Machine-learning estimates, not calculations

Crystal; Symmetry; Case; Theory; Result
o-HfO2; No. 29; vacancy on the Hf sublattice next to a P substitutional on O; ML-HSE06; binding energy (positive if they attract) (P_O(+1) + v_Hf(-4) → P_O–v_Hf(-3)) 2.55 eV
3C-SiC; No. 216; Pt substitutional on Si next to a Cl substitutional on C; ML-predicted HSE06; binding energy (positive if they attract) (between neutral defects) 4.12 eV
GaN; -; F in an interstitial position next to a Se substitutional on N; ML-HSE06; binding energy (positive if they attract) (between neutral defects) 3.19 eV
θ-Al2O3; C2/m; B on Al's site next to Ga on Al's site; ML-estimated HSE06; binding energy (positive if they attract) (B_Al(0) + Ga_Al(0) → B_Al–Ga_Al(0)) 0.03 eV